None of the values below was calculated or measured; each is a machine-learned estimate of what the named method would yield. Some random noise has been added.

Based on ML-r²SCAN, the work of separation for Ru (0001) on SrO (001) with an amount of N equivalent to 1/2 ML trapped beneath the film (remark: not checked against measurements) is estimated at about 0.68 J m⁻².
If ML-r²SCAN is used for Pb (111)/La2SiO5 (100) with an amount of F equivalent to 1.40 ML between film and substrate (remark: not checked against measurements), the resulting relaxed work of separation (cost per unit area of detaching the film, with the impurity on the more favourable face) is 1.0 J m⁻².
Question: For NiAl (110) on Mo2C (111) with an amount of C equivalent to 0.33 ML between them (remark: not checked against measurements), what is the relaxed separation work (lower of the values for leaving the impurity on the film or on the substrate) in ML-r²SCAN? Answer: about 2.1 J m⁻².
The value we adopt for the ML-r2SCAN+rVV10 relaxed film-substrate work of separation of a layer of Rh (001) on a substrate of corundum-type Ga2O3 (11-20) with 6.5 atoms/nm² of N sandwiched between them (remark: this method failed a lab check: a work of adhesion's change between two substrates) is 0.58 J m⁻².
Checked the ML-r2SCAN+rVV10 relaxed film-substrate work of separation for VC (001) covered first with an amount of S equivalent to 0.58 ML and then with Cr (110) (remark: this method has passed no lab check, and failed one on pairs that react) and got 0.54 J m⁻².
When Rh (111) on Li2CO3 (001) with a sheet density of 6.1e14 H atoms per cm² trapped beneath the film (remark: not checked against measurements) is treated with ML-r²SCAN, the relaxed work of adhesion is 0.3 J m⁻².
